Machine-learning estimates, not calculations

With surrogate r2SCAN+rVV10, we obtain for Cmc21 MoP2(010) on C2/m Ti8Se3(001) a separation work of 2.56 J m-2.

Calculations on P63/mmc Zr2InN(0001) on Fd-3m Co3O4(111) with surrogate r2SCAN+rVV10 (remark: this method failed a lab check: work of separation) yield a separation work of 5.75 J m-2.

Calculations on I41/a BaMoO4(001) on Pca21 CoAsS(100) with surrogate r2SCAN+rVV10 yield a separation work of 0.94 J m-2.

With surrogate r2SCAN+rVV10, we obtain for a film of double perovskite Ca3WO6 (001) on cubic Ge (110) a separation work of 0.89 J m-2.